# A fitted model's guesses for known or invented materials (not first-principles results)

At the ML-r2SCAN with HSE06's shift level, (Ta₂O₅)₀.₂₉₆(HfO₂)₀.₅₁₉(La₂O₃)₀.₁₈₅ glass (remark: a learned potential made the glass; this method failed a lab check) shows a predicted E_Tauc of 5.01 eV. At the ML-r²SCAN level, Sr2PdSi3 (Fmmm) shows a formation energy per atom of -0.69 eV atom⁻¹. At the ML-r2SCAN+U level, orthorhombic Sr₁₄GaCrO₁₆ (Pmmm) shows an effective mass of a hole (m*h) of 6.1 m₀. At the ML-r²SCAN level, tetragonal NiZnAl (I4mm) shows a plasma frequency ωp of 6.65 eV. According to ML-r²SCAN, tetragonal CaZnSi₂Sb₄ (I4̄) has a predicted band gap of 0.38 eV. At the ML-r2SCAN+rVV10 level, (SiO₂)₀.₇₆(Ta₂O₅)₀.₀₉₉(P₂O₅)₀.₀₇(ZrO₂)₀.₀₇ glass (remark: a learned potential made the glass) shows an E of 65 GPa. According to ML-HSE, Va(V) in monoclinic VO(PO₄) (C2/m) (remark: further charges may be stable) has an E(0/-) - E_VBM of 1.64 eV. At the ML-r2SCAN+rVV10 with HSE06 band edges level, Co(Au) in orthorhombic Au₂(SeO₃)₂(SeO₄) (Cmc2₁) (remark: further charges may be stable) shows an E(0/-) - E_VBM of 2.30 eV. At the ML-GW (G₀W₀@r2SCAN) level, rhombohedral ordered Li₃Se₀.₅S₁.₅ (R3̄) shows a predicted band gap of 4.20 eV. According to ML-r²SCAN, orthorhombic CaMnSi (Pnma) has a plasma frequency ωp of 0.99 eV. At the ML-r2SCAN+rVV10 with HSE06 band edges level, R-3m Bi(01-12) on P2/c GdTaO4(001) (remark: this method failed a lab check; 4f levels left out) shows a φBn of 1.30 eV. According to ML-r²SCAN, monoclinic KZn₂Re₂Mo₂HO₁₆ (P2/c) has a predicted band gap of 3.24 eV. At the ML-r2SCAN+rVV10 level, orthorhombic TeVGe₅ (Cmcm) shows a plasma frequency ωp of 2.50 eV. According to ML-HSE06 on a learned potential's paths, hafnium vacancy hopping in orthorhombic HfGe₂N₄ (Pnma) (ion charge: 3, path: the easiest) has a migration barrier Em of 2.49 eV. At the ML-r2SCAN+rVV10 with HSE06 band edges level, orthorhombic MgSiN₂ (010) covered by fcc Ni (100) (remark: this method failed a lab check) shows a φBn of 2.98 eV. At the ML-r2SCAN+rVV10 with HSE06 band edges level, Ta (110)/BaO (110) shows a φBn of -0.17 eV.